Be2 Cl8 Ga1 Ge4 Li1 S8 (Cc), temperature: 300; ML-r2SCAN; isotopically pure average lattice thermal conductivity at 300 K (r2SCAN, BTE): 0.53 W/mK
Zn2SiS4 (I-4), temperature: 300; ML-r2SCAN; isotopically pure average lattice thermal conductivity at 300 K (r2SCAN, BTE): 11.8 W/mK
In1 P1 Se1 Zn1 (R3m); ML-r2SCAN+rVV10; isotopically pure average lattice thermal conductivity at 300 K (r2SCAN, BTE): 14.9 W/mK
CuC6N5H4 (P-1), temperature: 300; ML-r2SCAN+rVV10; isotopically pure average lattice thermal conductivity at 300 K (r2SCAN, BTE): 1.52 W/mK
Cu3NbS4 (P-43m), temperature: 300; ML-r2SCAN; isotopically pure average lattice thermal conductivity at 300 K (r2SCAN, BTE): 4.8 W/mK
Cd3 Ru1 S8 Se1 Sn2 (P21); ML-r2SCAN+rVV10; isotopically pure average lattice thermal conductivity at 300 K (r2SCAN, BTE): 2.91 W/mK
C1 Ge1 (F-43m), temperature: 300; ML-r2SCAN; isotopically pure average lattice thermal conductivity at 300 K (r2SCAN, BTE): 323 W/mK
GaSiS (R-3m), temperature: 300; ML-r2SCAN+rVV10; isotopically pure average lattice thermal conductivity at 300 K (r2SCAN, BTE): 28.5 W/mK
Al2 Ca1 S2 Se2 (Cccm), 300 K; ML-r2SCAN; κ_lat without phonon-isotope scattering: 1.85 W/mK
Pb7Bi4Te13 (P-1); ML-r2SCAN+rVV10; isotopically pure average lattice thermal conductivity at 300 K (r2SCAN, BTE): 0.63 W/mK
Cl4 Mg1 Zn1 (R-3m), temperature: 300; ML-r2SCAN+rVV10; isotopically pure average lattice thermal conductivity at 300 K (r2SCAN, BTE): 3.4 W/mK
Ca3 Gd1 N3 (P63/m), 300 K; ML-r2SCAN; κ_lat without phonon-isotope scattering: 4.5 W/mK
Ac1 La1 N12 P6 (C2/c); ML-r2SCAN; isotopically pure average lattice thermal conductivity at 300 K (r2SCAN, BTE): 11.4 W/mK
Gd2 Hf2 O7 (C2/m), 300 K; ML-r2SCAN; κ_lat without phonon-isotope scattering: 4.8 W/mK
Br2 Sr2 Te1 (R-3m); ML-r2SCAN+rVV10; isotopically pure average lattice thermal conductivity at 300 K (r2SCAN, BTE): 2.31 W/mK
K2 Mo1 O12 Sb2 U1 (P2); ML-r2SCAN; isotopically pure average lattice thermal conductivity at 300 K (r2SCAN, BTE): 1.50 W/mK